Machine-learning estimates, not calculations

Calculations on C2/m NbSb2(001) on P6322 BaAl2O4(0001) with surrogate r²SCAN+rVV10 (remark: this method failed a lab check: work of separation) yield an ideal work of separation of 1.7 J/m2.
Calculations on tetragonal Sn(110)/rhombohedral RbHoSe2(10-14) with surrogate r²SCAN+rVV10 (remark: this method failed a lab check: work of separation) yield an ideal work of separation of 0.5 J/m2.
Calculations on tetragonal CoPt(001)/CsCl-type YbIn(100) with surrogate r²SCAN+rVV10 yield an ideal work of separation of 3.7 J/m2.
Calculations on P42/mnm V8N(100) on Fm-3m SnTe(100) with surrogate r²SCAN+rVV10 (remark: this method failed a lab check: work of separation) yield an ideal work of separation of 2.8 J/m2.
With surrogate r²SCAN+rVV10, we obtain for cubic RhSi(110)/tetragonal TiAl(101) an ideal work of separation of 3.3 J/m2.
With surrogate r²SCAN+rVV10, we obtain for tetragonal NiF2(100)/HfO2(001) (Pbca) an ideal work of separation of 1.7 J/m2.
With surrogate r²SCAN+rVV10, we obtain for P-3m1 Co2AlSi2(0001) on Pm-3n Nb3Sn(111) an ideal work of separation of 3.8 J/m2.
Calculations on C15 MgCu2(110)/cubic GeTe(110) with surrogate r²SCAN+rVV10 (remark: this method failed a lab check: work of separation) yield an ideal work of separation of 1.7 J/m2.